Surrogate-model predictions

At the ML-estimated HSE06 level, Pd at a site normally held by C in the first coordination shell of the Cl-on-C substitution in 4H-SiC (remark: shallow levels aren't counted) shows a location of ε(+2/+1) above the valence band edge of 1.3 eV.

At the surrogate r2SCAN level, Bi_int with charge +1 in ZnSe (zinc-blende) shows a hopping barrier for long-range diffusion of 0.87 eV.